{"compound": "In3Al2Mg4Pr18", "space_group": "P42/mmc, No. 131", "method": "ML-r2SCAN+rVV10", "universal elastic anisotropy (AU)": 0.34}
{"compound": "Rb2Sb4Se7", "space_group": "P-1, No. 2", "method": "ML-r2SCAN+rVV10", "universal elastic anisotropy (AU)": 1.68}
{"compound": "MgSc2B4Ge3", "space_group": "I4/mmm, No. 139", "method": "ML-DFT-r2SCAN", "universal elastic anisotropy (AU)": 1.99}
{"compound": "Mg5Ti6Zn6Fe2Rh", "space_group": "P-6m2", "method": "ML-DFT-r2SCAN", "universal elastic anisotropy (AU)": 0.32}
{"compound": "PtRuCu4Ti4La2", "space_group": "P4/nmm, No. 129", "method": "ML-DFT-r2SCAN", "universal elastic anisotropy (AU)": 0.42}
{"compound": "MnPdSeGa", "space_group": "F-43m, No. 216", "method": "ML-DFT-r2SCAN", "universal elastic anisotropy (AU)": 4.7}
{"compound": "BaScIn", "space_group": "P4/nmm", "method": "ML-DFT-r2SCAN", "universal elastic anisotropy (AU)": 0.67}
{"compound": "Ba2Pt6BiCo", "space_group": "R-3m", "method": "ML-DFT-r2SCAN", "universal elastic anisotropy (AU)": 1.14}
{"compound": "VZn2ClO7", "space_group": "Pc, No. 7", "method": "ML-DFT-r2SCAN", "universal elastic anisotropy (AU)": 0.68}
{"compound": "Na2GeS3", "space_group": "P21/c, No. 14", "method": "ML-DFT-r2SCAN", "universal elastic anisotropy (AU)": 0.64}
{"compound": "Au6Ag3Ga3Sr2Ba", "space_group": "F-43m, No. 216", "method": "ML-DFT-r2SCAN", "universal elastic anisotropy (AU)": 0.254}
{"compound": "Ca5Zr3", "space_group": "P4/mmm, No. 123", "method": "ML-DFT-r2SCAN", "universal elastic anisotropy (AU)": 1.50}
{"compound": "YLiRbCsCl6", "space_group": "Fm-3m, No. 225", "method": "ML-r2SCAN+rVV10", "universal elastic anisotropy (AU)": 0.41}
{"compound": "CuRu2Nb", "space_group": "P4/mmm, No. 123", "method": "ML-DFT-r2SCAN", "universal elastic anisotropy (AU)": 0.69}
{"compound": "Cu11Ni4Co", "space_group": "P4/mmm, No. 123", "method": "ML-DFT-r2SCAN", "universal elastic anisotropy (AU)": 2.37}
{"compound": "Tl5CuTe8", "space_group": "C2, No. 5", "method": "ML-r2SCAN+rVV10", "universal elastic anisotropy (AU)": 1.24}
{"compound": "Cu3Pt3S8", "space_group": "R-3m", "method": "ML-DFT-r2SCAN", "universal elastic anisotropy (AU)": 0.227}
{"compound": "Sn3Rh4Mg", "space_group": "R-3m, No. 166", "method": "ML-DFT-r2SCAN", "universal elastic anisotropy (AU)": 3.1}
{"compound": "TaRhNiCu", "space_group": "I-4m2", "method": "ML-DFT-r2SCAN", "universal elastic anisotropy (AU)": 1.20}
{"compound": "germanium dichloride", "space_group": "R-3m, No. 166", "method": "ML-r2SCAN+U+rVV10", "universal elastic anisotropy (AU)": 1.96}
{"compound": "Ce12Er", "space_group": "I-4m2, No. 119", "method": "ML-DFT-r2SCAN", "universal elastic anisotropy (AU)": 0.39}
{"compound": "Mg2AuSr4", "space_group": "R-3m, No. 166", "method": "ML-r2SCAN+rVV10", "universal elastic anisotropy (AU)": 0.81}
{"compound": "LaCuGa3", "space_group": "P4/nmm", "method": "ML-DFT-r2SCAN", "universal elastic anisotropy (AU)": 0.38}
{"compound": "CoLi3O6", "space_group": "Cmmm, No. 65", "method": "ML-r2SCAN+U", "universal elastic anisotropy (AU)": 1.44}
{"compound": "YPd5Ga2", "space_group": "I4/mmm", "method": "ML-DFT-r2SCAN", "universal elastic anisotropy (AU)": 0.34}
{"compound": "InNi9Zn2", "space_group": "P4/mmm, No. 123", "method": "ML-DFT-r2SCAN", "universal elastic anisotropy (AU)": 1.55}
{"compound": "Cu3CeSe4O12", "space_group": "Im-3, No. 204", "method": "ML-r2SCAN+U", "universal elastic anisotropy (AU)": 0.29}
{"compound": "Zr4AlC2", "space_group": "Cmcm", "method": "ML-DFT-r2SCAN", "universal elastic anisotropy (AU)": 0.260}
{"compound": "W8Mo4Hg2CdC11", "space_group": "P1, No. 1", "method": "ML-DFT-r2SCAN", "universal elastic anisotropy (AU)": 1.10}
{"compound": "ZnIrAgNi", "space_group": "F-43m, No. 216", "method": "ML-DFT-r2SCAN", "universal elastic anisotropy (AU)": 4.0}
{"compound": "CrRb2S4", "space_group": "Pnma, No. 62", "method": "ML-r2SCAN+rVV10", "universal elastic anisotropy (AU)": 0.30}
{"compound": "Pt6MnTa", "space_group": "P4/mmm, No. 123", "method": "ML-DFT-r2SCAN", "universal elastic anisotropy (AU)": 0.33}